Surrogate-model predictions

According to surrogate r2SCAN, Si_Ga–V_Ga pair carrying total charge 0 in GaSb (zinc-blende) has a migration enthalpy of 1.72 eV.
At the ML-estimated r2SCAN level, mobile interstitial Bi, q = -1 in zinc-blende ZnS shows a kinetic barrier to long-range diffusion of 0.9 eV.
At the ML-r2SCAN level, vacancy-mediated F diffusion in Sc2O3 (Ia-3) (bixbyite, on O's site, paired with a vacancy of O, charge +3) shows a long-range migration barrier of 1.08 eV.
According to ML-predicted HSE06, interstitially diffusing Mn with charge +3 in Si2N2O (Cmc21) (orthorhombic) has an activation energy for migration of 0.65 eV.
At the ML-estimated r2SCAN level, interstitially diffusing Cr carrying total charge +1 in LaAlO3 (rhombohedral) shows a migration barrier of 1.64 eV.
At the surrogate r2SCAN level, the Mo interstitial with charge +4 in InP (zinc-blende) shows a migration barrier of 1.83 eV.
At the estimated HSE06 level, the Mn_In–V_In complex, q = -3 in In2O3 (bixbyite) shows a migration energy of 2.05 eV.
At the ML-estimated r2SCAN level, Mg on Zr moving with a neighbouring V_Zr with charge -6 in tetragonal ZrO2 shows an energy barrier for diffusion (excluding formation) of 2.63 eV.
According to ML-estimated r2SCAN, migration of interstitial Zn in AlAs (F-43m) (zinc-blende, charge +2) has a long-range migration barrier of 0.55 eV.
According to ML-HSE06, Ni in interstitial configuration with charge +2 in zinc-blende GaAs has an activation energy for migration of 0.72 eV.
According to ML-HSE06, the Fe_Be-V_Be pair with charge -3 in BeO (P63mc) (wurtzite) has a migration barrier of 1.94 eV.
According to estimated HSE06, Ta(i)^0 in YOF (rhombohedral) has a migration barrier of 1.66 eV.
At the ML-predicted r2SCAN level, Cl substituting O and migrating via a O vacancy [-1] in bixbyite Y2O3 shows a migration barrier of 3.05 eV.
According to estimated HSE06, S(i) [0] in Al2O3 (corundum) has a rate-limiting migration barrier of 1.53 eV.
At the ML-predicted r2SCAN level, I(N) diffusing via V(N) in the +3 charge state in AlN (P63mc) (wurtzite) shows a kinetic barrier to long-range diffusion of 4.58 eV.
According to ML-predicted HSE06, Be migration by the interstitial mechanism in BAs (F-43m) (zinc-blende, charge +2) has an energy barrier for diffusion (excluding formation) of 1.07 eV.